Estimates, from a fitted model

# ML-estimated bulk modulus B [GPa]; ML-estimated average volume per atom [Å³]
Pd3Ge: 180 14.40
SrCo7O12: 200 9.43
Fe3B2Ga3O12: 190 9.76
Ag5Ru2F13: 45 14.24
LuPdRh: 150 17.18
Ge0.25Ga0.75: 59 19.66
SmMn2: 67 18.82
Sr(GaH4)2: 16 13.47
SbHS: 16 21.1
K1.7Na0.3BaC2O6: 38 14.91
Zn0.96Sr0.027Cu0.003Pb0.01CO3: 120 9.67
LaMo2H4NO8 (P2_1/c, no. 14): 49 12.20
Cd2Si: 63 21.9
Si0.02Sn0.98Se: 33 26.7
DyVAg2S5: 51 20.5
TiV2O7: 58 15.24